amorphous Si73Zr27 oxynitride with 6% N by ML-r2SCAN with HSE06's shift (remark: a learned potential made the glass; this method failed a lab check) → estimated Tauc gap 5.2 eV
amorphous Hf38Sb22Te40 by ML-r2SCAN with HSE06's shift (remark: a learned potential made the glass; this method failed a lab check) → estimated Tauc gap 1.6 eV
a-P₀.₁₇Se₀.₈₃ by ML-r2SCAN with HSE06's shift (remark: a learned potential made the glass; this method failed a lab check) → estimated Tauc gap 1.5 eV
a-As₀.₄₁Sb₀.₃₅Se₀.₂₄ by ML-r2SCAN with HSE06's shift (remark: a learned potential made the glass; this method failed a lab check) → estimated Tauc gap 0.6 eV
a-Ti₀.₅₃Zn₀.₄₇O₁.₅₃ by ML-r2SCAN with HSE06's shift (remark: a learned potential made the glass; this method failed a lab check) → estimated Tauc gap 4.0 eV
a-Sb₀.₀₆Te₀.₄₄S₀.₅ by ML-r2SCAN with HSE06's shift (remark: a learned potential made the glass; this method failed a lab check) → estimated Tauc gap 0.8 eV
amorphous hafnium zirconium oxynitride (Zr/(Hf+Zr) = 0.43, N/(N+O) = 0.2) by ML-r2SCAN with HSE06's shift (remark: a learned potential made the glass; this method failed a lab check) → estimated Tauc gap 3.7 eV
a-Ge₀.₂₂Sb₀.₂Se₀.₅₈ by ML-r2SCAN with HSE06's shift (remark: a learned potential made the glass; this method failed a lab check) → estimated Tauc gap 1.3 eV
a-Zr₀.₇₂Ga₀.₂₈O₁.₈₆ by ML-r2SCAN with HSE06's shift (remark: a learned potential made the glass; this method failed a lab check) → estimated Tauc gap 5.1 eV
amorphous As45Sn4Te51 by ML-r2SCAN with HSE06's shift (remark: a learned potential made the glass; this method failed a lab check) → estimated Tauc gap 0.6 eV
a-Sr₀.₄₅Ti₀.₃₇Al₀.₁₈O₁.₄₆ by ML-r2SCAN with HSE06's shift (remark: a learned potential made the glass; this method failed a lab check) → estimated Tauc gap 4.8 eV
a-Zr₀.₈₅Al₀.₁₅O₁.₉₃ by ML-r2SCAN with HSE06's shift (remark: a learned potential made the glass; this method failed a lab check) → estimated Tauc gap 5.1 eV
amorphous Co36Ga32Na24Zr8 oxide by ML-r2SCAN with HSE06's shift (remark: a learned potential made the glass; this method failed a lab check) → estimated Tauc gap 4.0 eV
amorphous germanium indium bismuth oxynitride (In/(Ge+In+Bi) = 0.3, Bi/(Ge+In+Bi) = 0.25, N/(N+O) = 0.51) by ML-r2SCAN with HSE06's shift (remark: a learned potential made the glass; this method failed a lab check) → estimated Tauc gap 2.5 eV
a-In₀.₇₅Hf₀.₂Zr₀.₀₅O₁.₆₃ by ML-r2SCAN with HSE06's shift (remark: a learned potential made the glass; this method failed a lab check) → estimated Tauc gap 2.8 eV
a-Ti₀.₆Al₀.₂₂Si₀.₁₈O₁.₈₉ by ML-r2SCAN with HSE06's shift (remark: a learned potential made the glass; this method failed a lab check) → estimated Tauc gap 4.2 eV
amorphous W5S95 by ML-r2SCAN with HSE06's shift (remark: a learned potential made the glass; this method failed a lab check) → estimated Tauc gap 2.2 eV
a-B₀.₅₆Sr₀.₂₅Al₀.₁₉O₁.₃₈ by ML-r2SCAN with HSE06's shift (remark: a learned potential made the glass; this method failed a lab check) → estimated Tauc gap 6.6 eV
a-Ge₀.₅₈P₀.₁₃Se₀.₂₉ by ML-r2SCAN with HSE06's shift (remark: a learned potential made the glass; this method failed a lab check) → estimated Tauc gap 0.5 eV
amorphous C58Y42 oxide by ML-r2SCAN with HSE06's shift (remark: a learned potential made the glass; this method failed a lab check) → estimated Tauc gap 6.1 eV
a-Y₀.₃₆Al₀.₃₃Si₀.₃₁O₁.₆₆ by ML-r2SCAN with HSE06's shift (remark: a learned potential made the glass; this method failed a lab check) → estimated Tauc gap 6.2 eV
a-Zr₀.₇₅Ta₀.₂₅O₂.₁₂ by ML-r2SCAN with HSE06's shift (remark: a learned potential made the glass; this method failed a lab check) → estimated Tauc gap 4.9 eV
amorphous As15Sn30Se55 by ML-r2SCAN with HSE06's shift (remark: a learned potential made the glass; this method failed a lab check) → estimated Tauc gap 1.0 eV
amorphous Fe58Si42 oxide by ML-r2SCAN with HSE06's shift (remark: a learned potential made the glass; this method failed a lab check) → estimated Tauc gap 4.3 eV